## NaBiNb2O7 (Pmc21)
ML-r²SCAN results
electron effective mass m*: 1.2 m_0

## Er2CI2 (P-3m1)
ML-HSE06 results
remark: 4f levels left out
estimated E_gap: 1.0 eV

## TlZnMoF6 (Imma), (100) surface
ML-r²SCAN+rVV10 results
E_surf: 0.6 J m⁻²

## Sn(SeO3)2 (tin(IV) selenite) (P2_1/c, monoclinic), (010)-oriented surface
ML-r²SCAN results
E_vac − E_VBM: 7.8 eV

## Fe4SiPt3 (C2/m), Fe and Pt on each other's sites, charge: 0
ML-r²SCAN results
energy cost of swapping two nearby atoms: 0.2 eV

## CsGa2Se6H9 (P2_1, monoclinic)
ML-r²SCAN results
high-frequency dielectric constant ε∞ (r2SCAN): 3.7

## SiS2 (P3221), S vacancy
ML-r²SCAN results
remark: further charges may be stable
(0/-) level relative to the valence band maximum: 3.5 eV

## Tc3Pt4 (0001) (P6_3/m, hexagonal)
ML-r²SCAN results
vacuum work function: 5.2 eV

## Ru5Ir9NiSi5 (Pmn2_1, orthorhombic)
ML-r²SCAN results
enthalpy of formation: -0.4 eV per atom

## Rb3CeY2Te6 (C2/m, monoclinic)
ML-TASK results
estimated E_gap: 1.4 eV

## La8Mn7GaGe16OsRu7 (P4mm)
ML-r²SCAN results
enthalpy of formation: -0.6 eV per atom

## AgTi6S12 (C2/m, monoclinic)
ML-r²SCAN results
bulk modulus K: 41 GPa

## Pd5Ir2 (C2/c)
ML-r²SCAN results
estimated E_gap: 0.0 eV

## PbSn0.5Ti0.5O3/LaScO3 interface (substrate: Ca0.5Pb0.5SnO3(001))
an ML model of a dielectric-dependent hybrid with spin–orbit coupling results
remark: this method failed a lab check
CBM of LaScO3 relative to PbSn0.5Ti0.5O3: 2.2 eV

## amorphous Sc0.8Hf0.2O0.97N0.42 on GaN
ML-r²SCAN with hybrid band edges results
remark: a learned potential made the glass; this method failed a lab check
conduction band offset (Sc0.8Hf0.2O0.97N0.42 relative to GaN): 1.1 eV

## FePtGa (P6_3/mmc, hexagonal)
an ML model of the bands' velocities (r²SCAN, with PBEsol's spin-orbit correction) results
Drude plasma frequency calculated with r2SCAN: 4.9 eV